According to an ML model of a dielectric-dependent hybrid with spin–orbit coupling, the β-Al0.5Ga1.5O3/β-Al0.75In0.5Ga0.75O3 interface grown on β-Al0.75Ga1.25O3(−201) (remark: this method failed a lab check) has a hole barrier from the first layer into the second of -0.40 eV.
At the ML model of a dielectric-dependent hybrid with spin–orbit coupling level, the β-AlIn0.5Ga0.5O3/β-Al0.5Ga1.5O3 interface grown on β-AlGaO3(010) (remark: this method failed a lab check) shows a hole barrier from the first layer into the second of -0.05 eV.
According to an ML model of a dielectric-dependent hybrid with spin–orbit coupling, KNbO3/SrZrO3 on Sr0.5Ca0.5TiO3(001) (remark: this method failed a lab check) has a hole barrier from the first layer into the second of 0.28 eV.
According to an ML model of a dielectric-dependent hybrid with spin–orbit coupling, the lead metastannate/sodium antimonate interface grown on YScO3(001) (remark: this method failed a lab check) has a hole barrier from the first layer into the second of 1.24 eV.
According to an ML model of a dielectric-dependent hybrid with spin–orbit coupling, the LaGa0.75Sc0.25O3/potassium niobate interface grown on KTaO3(001) (remark: this method failed a lab check) has a hole barrier from the first layer into the second of -0.11 eV.
According to an ML model of a dielectric-dependent hybrid with spin–orbit coupling, the β-Al0.25In0.25Ga1.5O3/β-Al0.75In0.5Ga0.75O3 interface grown on β-AlGaO3(−201) (remark: this method failed a lab check) has a hole barrier from the first layer into the second of -0.19 eV.
According to an ML model of a dielectric-dependent hybrid with spin–orbit coupling, Ba0.5Ca0.5Hf0.25Ti0.75O3/BiAl0.5Y0.5O3 on SrTiO3(001) (remark: this method failed a lab check) has a hole barrier from the first layer into the second of -0.76 eV.
At the ML model of a dielectric-dependent hybrid with spin–orbit coupling level, BaTiO3/PbZr0.25Ti0.75O3 on PbSn0.5Ti0.5O3(001) (remark: this method failed a lab check) shows a hole barrier from the first layer into the second of -0.71 eV.
At the ML model of a dielectric-dependent hybrid with spin–orbit coupling level, β-Al1.5In0.5O3/β-AlIn0.25Ga0.75O3 on β-Ga2O3(001) (remark: this method failed a lab check) shows a hole barrier from the first layer into the second of -0.13 eV.
According to an ML model of a dielectric-dependent hybrid with spin–orbit coupling, the Sr0.5Ca0.5HfO3/silver niobate interface grown on BiGaO3(001) (remark: this method failed a lab check) has a hole barrier from the first layer into the second of -1.27 eV.
At the ML model of a dielectric-dependent hybrid with spin–orbit coupling level, the BaSn0.75Ge0.25O3/strontium zirconate interface grown on Ba0.5Pb0.5HfO3(001) (remark: this method failed a lab check) shows a hole barrier from the first layer into the second of 0.23 eV.
According to an ML model of a dielectric-dependent hybrid with spin–orbit coupling, PbZr0.25Sn0.75O3/SrHf0.75Sn0.25O3 on Ca0.5Pb0.5Sn0.5Ti0.5O3(001) (remark: this method failed a lab check) has a hole barrier from the first layer into the second of 1.14 eV.
According to an ML model of a dielectric-dependent hybrid with spin–orbit coupling, the KTa0.5Sb0.5O3/calcium stannate interface grown on KTa0.5Sb0.5O3(001) (remark: this method failed a lab check) has a hole barrier from the first layer into the second of 0.28 eV.
According to an ML model of a dielectric-dependent hybrid with spin–orbit coupling, the β-AlGaO3/β-Al0.75Ga1.25O3 interface grown on β-Al1.5In0.5O3(001) (remark: this method failed a lab check) has a hole barrier from the first layer into the second of -0.06 eV.
According to an ML model of a dielectric-dependent hybrid with spin–orbit coupling, the β-In0.25Ga1.75O3/β-Al0.75Ga1.25O3 interface grown on β-Al0.25Ga1.75O3(001) (remark: this method failed a lab check) has a hole barrier from the first layer into the second of 0.06 eV.
According to an ML model of a dielectric-dependent hybrid with spin–orbit coupling, BaTiO3/LaGa0.5Sc0.5O3 on BaSnO3(001) (remark: this method failed a lab check) has a hole barrier from the first layer into the second of 0.33 eV.
At the ML model of a dielectric-dependent hybrid with spin–orbit coupling level, SrTiO3/SrSnO3 on K0.5Ag0.5NbO3(001) (remark: this method failed a lab check) shows a hole barrier from the first layer into the second of 1.04 eV.
At the ML model of a dielectric-dependent hybrid with spin–orbit coupling level, the YLuO3/lead metastannate interface grown on SrTiO3(001) (remark: this method failed a lab check) shows a hole barrier from the first layer into the second of -0.04 eV.
According to an ML model of a dielectric-dependent hybrid with spin–orbit coupling, the β-Al0.75In0.25GaO3/β-Al1.5Ga0.5O3 interface grown on β-Al0.25Ga1.75O3(010) (remark: this method failed a lab check) has a hole barrier from the first layer into the second of 0.16 eV.
At the ML model of a dielectric-dependent hybrid with spin–orbit coupling level, the Sr0.5Pb0.5TiO3/La0.5Bi0.5Al0.25Sc0.75O3 interface grown on LSAT(001) (remark: this method failed a lab check) shows a hole barrier from the first layer into the second of 0.32 eV.
According to an ML model of a dielectric-dependent hybrid with spin–orbit coupling, the lead zirconate/bismuth indate interface grown on SrZr0.5Ti0.5O3(001) (remark: this method failed a lab check) has a hole barrier from the first layer into the second of 0.05 eV.
At the ML model of a dielectric-dependent hybrid with spin–orbit coupling level, the lead metastannate/lead zirconate interface grown on Sr0.5Ca0.5ZrO3(001) (remark: this method failed a lab check) shows a hole barrier from the first layer into the second of -0.30 eV.
At the ML model of a dielectric-dependent hybrid with spin–orbit coupling level, the LaAl0.25Lu0.75O3/KTa0.5Nb0.5O3 interface grown on PbSnO3(001) (remark: this method failed a lab check) shows a hole barrier from the first layer into the second of 0.17 eV.
At the ML model of a dielectric-dependent hybrid with spin–orbit coupling level, the La0.5Bi0.5Al0.75Sc0.25O3/potassium niobate interface grown on LaAl0.5Y0.5O3(001) (remark: this method failed a lab check) shows a hole barrier from the first layer into the second of 0.20 eV.
According to an ML model of a dielectric-dependent hybrid with spin–orbit coupling, the Ca0.5Pb0.5ZrO3/silver tantalate interface grown on NdGaO3(001) (remark: this method failed a lab check) has a hole barrier from the first layer into the second of 0.57 eV.
According to an ML model of a dielectric-dependent hybrid with spin–orbit coupling, the K0.5Ag0.5Nb0.75Sb0.25O3/silver niobate interface grown on PrScO3(001) (remark: this method failed a lab check) has a hole barrier from the first layer into the second of -0.65 eV.
At the ML model of a dielectric-dependent hybrid with spin–orbit coupling level, KTaO3/Ba0.5Pb0.5TiO3 on LSAT(001) (remark: this method failed a lab check) shows a hole barrier from the first layer into the second of -1.38 eV.
At the ML model of a dielectric-dependent hybrid with spin–orbit coupling level, NdTaO3/NaTa0.5Sb0.5O3 on PbHfO3(001) (remark: this method failed a lab check) shows a hole barrier from the first layer into the second of 0.56 eV.
At the ML model of a dielectric-dependent hybrid with spin–orbit coupling level, the β-AlIn0.25Ga0.75O3/β-Al1.5In0.25Ga0.25O3 interface grown on β-Ga2O3(010) (remark: this method failed a lab check) shows a hole barrier from the first layer into the second of 0.11 eV.
At the ML model of a dielectric-dependent hybrid with spin–orbit coupling level, the silver antimonate/calcium titanate interface grown on SrTiO3(001) (remark: this method failed a lab check) shows a hole barrier from the first layer into the second of 0.54 eV.
According to an ML model of a dielectric-dependent hybrid with spin–orbit coupling, the Sr0.5Pb0.5Zr0.75Ti0.25O3/lanthanum scandate interface grown on SrSnO3(001) (remark: this method failed a lab check) has a hole barrier from the first layer into the second of 0.90 eV.
At the ML model of a dielectric-dependent hybrid with spin–orbit coupling level, β-Al0.5Ga1.5O3/β-Al1.5In0.5O3 on β-Al0.25Ga1.75O3(−201) (remark: this method failed a lab check) shows a hole barrier from the first layer into the second of 0.01 eV.